Estimated by a model fitted to DFT

At the ML-estimated r²SCAN level, migration of the W interstitial in wurtzite GaN (P6_3mc) (q=+4) shows a migration barrier of 1.48 eV. At the estimated HSE level, P on O's site next to interstitial Cl in θ-Al2O3 (C2/m) (remark: shallow levels aren't counted) shows a charge-state transition level (1−/2−) referenced to the VBM of 4.77 eV. According to estimated HSE, a N–Ti defect pair (N(i)–Ti(Mg)) in rock salt MgO has a pairing energy for (Ti(Mg)–N(i))× from Ti(Mg)• + N(i)′ (positive means attraction) of 1.42 eV. At the ML-predicted HSE level, a Li–Ca defect pair (Li(Si)–Ca(Si)) in beta-N4Si3 shows a pairing energy for (Ca(Si)–Li(Si))• from Ca(Si)• + Li(Si)× (positive means attraction) of 2.47 eV. According to estimated HSE, a Ti–O defect pair (Ti(In)–O(P)) in zinc blende InP (F-43m) has a pairing energy for (O(P)–Ti(In))× from O(P)× + Ti(In)× (positive means attraction) of 0.61 eV. According to ML-HSE, a Fe–Cu defect pair (Fe(i)–Cu(i)) in HfO2 (Pca2_1) has a pairing energy for (Cu(i)–Fe(i))••• from Cu(i)• + Fe(i)•• (positive means attraction) of 0.04 eV. According to ML-predicted r²SCAN, Na migration by the vacancy mechanism in Ir (Fm-3m) (fcc, on Ir's site, paired with a vacancy of Ir) has a migration barrier of 2.56 eV. At the surrogate HSE level, a C–Re defect pair (C(i)–Re(Zn)) in B4 OZn shows a pairing energy for neutral defects (positive means attraction) of 0.79 eV. At the ML-estimated r²SCAN level, Mn migration by the vacancy mechanism in Si (Fd-3m) (diamond-cubic, on Si's site, paired with a vacancy of Si, charge 0) shows a migration barrier of 1.3 eV. At the estimated r²SCAN level, migration of the Cr interstitial in zinc blende CdTe (F-43m) (q=+1) shows a migration barrier of 0.47 eV. At the ML-predicted r²SCAN level, diffusion of O-site As via O vacancies in zircon-type O4SiZr (I4_1/amd) (q=-1) shows a migration barrier of 3.82 eV. According to ML-predicted HSE, a Li–Ag defect pair (Li(i)–Ag(Ge)) in diamond-cubic Ge has a pairing energy for neutral defects (positive means attraction) of 1.15 eV. At the ML-predicted HSE level, a defect pair of a vanadium interstitial defect and Ca at the Ga position in β-Ga2O3 shows a pairing energy for neutral defects (positive means attraction) of 3.88 eV. According to ML-HSE, an O–Al defect pair (O(Si)–Al(Si)) in α-quartz O2Si has a pairing energy for neutral defects (positive means attraction) of 2.5 eV. At the surrogate HSE level, a H–Hf defect pair (H(i)–Hf(Ca)) in CaF2 (Fm-3m) shows a pairing energy for (Hf(Ca)–H(i))••• from Hf(Ca)•• + H(i)• (positive means attraction) of -0.69 eV. At the ML-estimated HSE level, a Re–Al defect pair (Re(W)–Al(W)) in 2H-Se2W (P6_3/mmc) shows a pairing energy for (Al(W)–Re(W))× from Al(W)′ + Re(W)• (positive means attraction) of 0.44 eV. According to estimated HSE, a Cu–As defect pair (Cu(i)–As(C)) in 4H-CSi (P6_3mc) has a pairing energy for (As(C)–Cu(i))•• from As(C)• + Cu(i)• (positive means attraction) of -0.32 eV. At the surrogate HSE level, a Co–Zn defect pair (Co(i)–Zn(Sn)) in rutile O2Sn (P4_2/mnm) shows a pairing energy for EF at the VBM (positive means attraction) of 1.12 eV. At the ML-estimated HSE level, a Sn–Al defect pair (Sn(Y)–Al(Y)) in bixbyite O3Y2 shows a pairing energy for EF at midgap (positive means attraction) of 0.36 eV. At the ML-predicted r²SCAN level, diffusion of Si-site Ba via Si vacancies in C54 Si2Ti (Fddd) shows a migration barrier of 2.15 eV. According to ML-estimated HSE, a Be–Al defect pair (Be(i)–Al(Ga)) in CuAu-I ordered As2GaIn (atomically ordered alloy) has a pairing energy for neutral defects (positive means attraction) of -0.02 eV. At the ML-estimated HSE level, migration of the F interstitial in bulk 2H-S2W (P6_3/mmc) (q=+1) shows a migration barrier of 1.65 eV. According to estimated HSE, a Zn–In defect pair (Zn(Ti)–In(Ti)) in anatase O2Ti (I4_1/amd) (remark: shallow levels aren't counted) has a charge-state transition level (1+/0) referenced to the VBM of 0.76 eV. At the ML-predicted HSE level, a H–Cl defect pair (H(i)–Cl(i)) in tetragonal OSn (remark: shallow levels aren't counted) shows a charge-state transition level (2+/0) referenced to the VBM of 0.11 eV.